Machine-learning estimates, not calculations

Task: estimate the ML-estimated r2SCAN+rVV10 result for cubic holmium monosulfide (100) covered by cubic LaRu₂(111).
Answer: work of separation 1.69 J/m^2

Task: estimate the ML-estimated r2SCAN+rVV10 result for P63/mcm Y5Ge3(0001) on P-31c Ti6O(0001).
Answer: work of separation 2.92 J/m^2

Task: estimate the ML-estimated r2SCAN+rVV10 result for R-3m KErS2(10-14) on R-3m KDyS2(10-14).
Answer: work of separation 1.13 J/m^2

Task: estimate the ML-estimated r2SCAN+rVV10 result for orthorhombic LaRh(010) covered by cubic iron(II,III) oxide (110).
Answer: work of separation 2.14 J/m^2

Q: What does ML-estimated r2SCAN+rVV10 give for cubic NdCd(110) covered by cubic yttrium dodecaboride (110)?
A: The work of separation is 3.24 J/m^2.

Task: estimate the ML-estimated r2SCAN+rVV10 result for cubic lithium(100) covered by cubic HoRh(111).
Answer: work of separation 2.05 J/m^2

Task: estimate the ML-estimated r2SCAN+rVV10 result for niobium disilicide (112̄1) with a zinc(0001) overlayer (remark: this method has passed no lab check, and failed one on pairs that react).
Answer: work of separation 2.24 J/m^2

Q: What does ML-estimated r2SCAN+rVV10 give for orthorhombic yttrium monosilicide (010) covered by cubic SrTl(111)?
A: The work of separation is 1.35 J/m^2.

Q: What does ML-estimated r2SCAN+rVV10 give for tetragonal Cr₅B₃(112) covered by orthorhombic copper monotelluride (001)?
A: The work of separation is 2.28 J/m^2.

Q: What does ML-estimated r2SCAN+rVV10 give for hexagonal Ti₂GaC(101̄0) covered by hexagonal Nb₂AlC(101̄0)?
A: The work of separation is 4.81 J/m^2.

Task: estimate the ML-estimated r2SCAN+rVV10 result for cubic lithium iodide (110) covered by cubic trimolybdenum silicide (110) (remark: this method failed a lab check: work of separation).
Answer: work of separation 1.01 J/m^2

Task: estimate the ML-estimated r2SCAN+rVV10 result for monoclinic arsenic trisulfide (010) covered by orthorhombic Sr₂SnS₄(010).
Answer: work of separation 0.38 J/m^2